# Estimates from a network trained on simulations for materials that may not exist

## tetragonal intermetallic CaNiAl₆ [P4/mmm, tetragonal]
ML-r²SCAN results
unscreened plasma frequency: 5.27 eV

## tetragonal intermetallic Hf₄AgCu [P4/mmm, tetragonal]
ML-r²SCAN results
unscreened plasma frequency: 3.38 eV

## tetragonal barium strontium nickel boride (Ba₄Sr₆Ni₅B₅₀) [P4₂mc, tetragonal]
ML-r²SCAN results
unscreened plasma frequency: 1.47 eV

## tetragonal Cs₂Na₉Pu₉Th₄Sn₃Te₃₀ [P4/mmm, tetragonal]
ML-r²SCAN results
unscreened plasma frequency: 0.68 eV

## hexagonal intermetallic ScTc₂ [P6₃/mmc, hexagonal]
ML-r²SCAN results
unscreened plasma frequency: 4.07 eV

## tetragonal intermetallic CaMoNi₂ [P4/mmm, tetragonal]
ML-r²SCAN results
unscreened plasma frequency: 4.34 eV

## Sc8P3Te3Se [R-3m]
ML-r²SCAN results
unscreened plasma frequency: 2.38 eV

## tetragonal chromium nickel arsenide (CrNi₁₄As) [P4/mmm, tetragonal]
ML-r²SCAN results
unscreened plasma frequency: 3.14 eV